Task: estimate the ML-r²SCAN+rVV10 result for Y4SiSbN [#63].
Answer: states at Fermi level with spin-orbit coupling 0.545 per eV per atom

Task: estimate the ML-r²SCAN+rVV10 and PBEsol+U result for TlPaSe3 [#148].
Answer: total infrared intensity 1612 km/mol

Task: estimate the ML-r²SCAN+U result for BaCo2Mn2O8 [#142].
Answer: widest phonon gap 8 cm-1

Q: What does ML-HSE06 hybrid DFT give for Cd3Be2O5 [P21/c]?
A: The refractive index is 2.02.